Approximate values from a learned model for real and hypothetical materials

Calculations on the Cs2AgAs2(010) surface (space group Cmcm) (from the bulk band edges) with ML-r2SCAN+rVV10 yield an ionisation energy of 1.89 eV.
With ML-r2SCAN, we obtain for the K4BaGe3O9(10-1) surface (space group C2) (from the bulk band edges) an ionisation energy of 5.12 eV.
Calculations on the rock-salt CdSe(100) surface (from the bulk band edges) with ML-HSE06 yield an ionisation energy of 5.60 eV.
Calculations on the (001) surface of AgCd2AlSe4 (space group I-42m) (from the bulk band edges) with ML-HSE06 yield an ionisation energy of 6.00 eV.
Calculations on the Ag2ZnSiTe4(110) surface (space group I-4) (from the bulk band edges) with ML-r2SCAN+rVV10 yield an ionisation energy of 5.44 eV.
Calculations on the (100) surface of BaMoSe4 (space group I41/amd) (from the bulk band edges) with ML-HSE06 yield an ionisation energy of 6.06 eV.
Calculations on the Cd3TeSeS(01-12) surface (space group P3m1) (from the bulk band edges) with ML-r2SCAN+rVV10 yield an ionisation energy of 5.43 eV.
With ML-HSE06, we obtain for the AgZnAlTe3(010) surface (space group Cm) (from the bulk band edges) an ionisation energy of 5.23 eV.
Calculations on the ordered GaAs0.5P0.5(103) surface (space group P-4m2) (from the bulk band edges) with ML-HSE06 yield an ionisation energy of 5.45 eV.
Calculations on the ZnAsP(013) surface (space group I212121) (from the bulk band edges) with ML-r2SCAN yield an ionisation energy of 5.22 eV.
Calculations on the (100) surface of LiBeAs (space group P4/nmm) (from the bulk band edges) with ML-r2SCAN yield an ionisation energy of 4.34 eV.
Calculations on the (01-1) surface of BiSrO(AsO4) (space group P-1) (from the bulk band edges) with ML-HSE06 yield an ionisation energy of 7.17 eV.
Calculations on the Ba2Sc2(B2O5)(BO3)2(010) surface (space group P-1) (from the bulk band edges) with ML-HSE06 yield an ionisation energy of 6.69 eV.
With ML-HSE06, we obtain for the (110) surface of Cs3CdVSe5 (space group C2/m) (from the bulk band edges) an ionisation energy of 4.49 eV.
With ML-r2SCAN, we obtain for the (10-10) surface of Ca3Al3TaW2O14 (space group P321) (from the bulk band edges) an ionisation energy of 4.55 eV.
Calculations on the Cu2HfF8(013) surface (space group I222) (from the bulk band edges) with ML-r2SCAN yield an ionisation energy of 8.59 eV.
Calculations on the Ge3TiO8(01-2) surface (space group P-1) (from the bulk band edges) with ML-r2SCAN yield an ionisation energy of 8.24 eV.
With ML-r2SCAN, we obtain for the BaF2(100) surface (space group P21/c) (from the bulk band edges) an ionisation energy of 7.37 eV.
Calculations on the (110) surface of GaAlAs2 (space group I-42d) (from the bulk band edges) with ML-r2SCAN+rVV10 yield an ionisation energy of 5.39 eV.
Calculations on the (0001) surface of Rb3BiV2O8 (space group P-3m1) (from the bulk band edges) with ML-r2SCAN yield an ionisation energy of 5.37 eV.
With ML-r2SCAN, we obtain for the NdNiSb(210) surface (space group F-43m) (from the bulk band edges) (remark: 4f levels left out) an ionisation energy of 3.56 eV.
With ML-HSE06, we obtain for the SrLa2TiO6(111) surface (space group P21/c) (from the bulk band edges) an ionisation energy of 6.29 eV.
With ML-HSE06, we obtain for the Mg4Ge4O11(010) surface (space group Pm) (from the bulk band edges) an ionisation energy of 6.39 eV.
Calculations on the (100) surface of Ca7GeN6 (space group Pbcn) (from the bulk band edges) with ML-HSE06 yield an ionisation energy of 2.75 eV.